ZrC (100)/single-layer MoS₂ by ML-r²SCAN+rVV10 => work per unit area to rigidly separate the interface 0.58 J/m²
Y (101̄0)/single-layer HfSe₂ by ML-r²SCAN+rVV10 => work per unit area to rigidly separate the interface 2.08 J/m²
Re (0001)/single-layer PtS₂ by ML-r²SCAN+rVV10 => work per unit area to rigidly separate the interface 1.95 J/m²
monolayer GaS on Ir(111) by ML-r²SCAN+rVV10 => work per unit area to rigidly separate the interface 0.90 J/m²
Ru (112̄0)/single-layer Sb₂Te₃ by ML-r²SCAN+rVV10 => work per unit area to rigidly separate the interface 4.24 J/m²
TaN (110)/single-layer α-In₂Se₃ (tetrahedral In down) by ML-r²SCAN+rVV10 => work per unit area to rigidly separate the interface 4.72 J/m²
HfSiS/single-layer Bi₂Te₃ by ML-r²SCAN+rVV10 => work per unit area to rigidly separate the interface 0.30 J/m²
monolayer BiOI on CuZn(110) by ML-r²SCAN+rVV10 => work per unit area to rigidly separate the interface 0.34 J/m²
Bi (011̄2)/single-layer h-BN by ML-r²SCAN+rVV10 => work per unit area to rigidly separate the interface 0.27 J/m²
Au (110)/single-layer ZrS₂ by ML-r²SCAN+rVV10 => work per unit area to rigidly separate the interface 0.82 J/m²
Pb (110)/single-layer α-In₂Se₃ (octahedral In down) by ML-r²SCAN+rVV10 => work per unit area to rigidly separate the interface 0.55 J/m²
TaSe₂/single-layer InSe by ML-r²SCAN+rVV10 => work per unit area to rigidly separate the interface 0.24 J/m²
monolayer α-In2Se3 (tetrahedral In down) on Ru(0001) by ML-r²SCAN+rVV10 => work per unit area to rigidly separate the interface 2.20 J/m²
TiTe₂/single-layer WSSe (S side down) by ML-r²SCAN+rVV10 => work per unit area to rigidly separate the interface 0.27 J/m²
Cu (111)/single-layer WSSe (Se side down) by ML-r²SCAN+rVV10 => work per unit area to rigidly separate the interface 0.73 J/m²
IrTe₂/single-layer PdS₂ by ML-r²SCAN+rVV10 => work per unit area to rigidly separate the interface 0.31 J/m²
Hf (0001)/single-layer BiOI by ML-r²SCAN+rVV10 => work per unit area to rigidly separate the interface 1.00 J/m²
Tl (0001)/single-layer PtSe₂ by ML-r²SCAN+rVV10 => work per unit area to rigidly separate the interface 0.59 J/m²
As (011̄2)/single-layer PtS₂ by ML-r²SCAN+rVV10 => work per unit area to rigidly separate the interface 0.37 J/m²
Zn (0001)/single-layer InSe by ML-r²SCAN+rVV10 => work per unit area to rigidly separate the interface 0.35 J/m²
ZrN (100)/single-layer Bi₂Se₃ by ML-r²SCAN+rVV10 => work per unit area to rigidly separate the interface 1.71 J/m²
IrTe₂/single-layer HfS₂ by ML-r²SCAN+rVV10 => work per unit area to rigidly separate the interface 0.26 J/m²
monolayer WS2 on TaC(100) by ML-r²SCAN+rVV10 => work per unit area to rigidly separate the interface 0.65 J/m²
NbC (100)/single-layer InSe by ML-r²SCAN+rVV10 => work per unit area to rigidly separate the interface 0.53 J/m²
In (101)/single-layer WSi₂N₄ by ML-r²SCAN+rVV10 => work per unit area to rigidly separate the interface 0.32 J/m²
monolayer PtS2 on Re(10-10) by ML-r²SCAN+rVV10 => work per unit area to rigidly separate the interface 4.49 J/m²
Mo (111)/single-layer SnO by ML-r²SCAN+rVV10 => work per unit area to rigidly separate the interface 1.83 J/m²
monolayer WSi2N4 on TaC(100) by ML-r²SCAN+rVV10 => work per unit area to rigidly separate the interface 0.44 J/m²
PdTe₂/single-layer MoSe₂ by ML-r²SCAN+rVV10 => work per unit area to rigidly separate the interface 0.29 J/m²
Ge (101̄0)/single-layer PtS₂ by ML-r²SCAN+rVV10 => work per unit area to rigidly separate the interface 0.63 J/m²
monolayer PtS2 on NbN(100) by ML-r²SCAN+rVV10 => work per unit area to rigidly separate the interface 1.98 J/m²
Mo (110)/single-layer h-BN by ML-r²SCAN+rVV10 => work per unit area to rigidly separate the interface 1.35 J/m²